Na2MgMo3O8 (R3m)
functional: ML-r2SCAN
estimated bandgap: 1.20 eV